Al₇GaAg₈O₁₆ [C2/m] by ML-r2SCAN and HSE06 -> sub-gap reflectivity R 0.14
Ga₂ScNa₃Rb₆F₁₈ [P2₁/c] by ML-r2SCAN shifted to the HSE06 gap -> refractive index at a wavelength of 589 nm 1.4
TaAcGe₂O₈ [I4̄2m], 300 K by ML-DFT (r2SCAN) -> lattice thermal diffusivity 2.1 mm²/s
Au₁₀Zn₂Al₃Mg₄Ca [P6̄m2] by ML-DFT (r2SCAN) -> average sound velocity 1.8 km s⁻¹
Mo₂W₃Mg₅Ca₁₀O₃₀ [I4/m] by ML-r2SCAN shifted to the HSE06 gap -> direct absorption onset at α = 10 μm⁻¹ 4.3 eV
WC-terminated W₂C(110) with a Sb(0001) overlayer by ML-r2SCAN+rVV10 -> equilibrium interface separation deq 1.7 Å
ZnCs₄Sb₂Cl₁₂ [R3̄m] by ML-r2SCAN+rVV10 shifted to the HSE06 gap -> refractive index at a wavelength of 589 nm 2.0
Sn₃ZnO₆ [Ia3̄] by ML-DFT (r2SCAN) -> stiffness coefficient c44 41 GPa